Estimated by a model fitted to DFT

| Compound | Method | Remark | Work of separation [J/m²] |
|---|---|---|---|
| P63/mmc Zr3Al3C5(0001) on Fm-3m Al(110) | estimated r2SCAN+rVV10 | - | 1.91 |
| tetragonal InBi(001)/FeB-type ZrGe(001) stack | estimated r2SCAN+rVV10 | - | 1.02 |
| I-42d CuGaSe2(110) on Cmc21 HfGeTe4(010) | estimated r2SCAN+rVV10 | - | 0.3 |
| hexagonal Cd(10$\bar{1}$0)/γ-Bi$_2$MoO$_6$(110) stack | estimated r2SCAN+rVV10 | this method failed a lab check: work of separation | 0.61 |